According to ML-r2SCAN, HgCSnS4 (space group I-4) has a predicted band gap of 1.66 eV.